monoclinic C₁₂H₁₂Cl₄N₂O₄ (C2/c, #15)
functional: ML-r²SCAN
effective mass of the hole polaron: 11 m0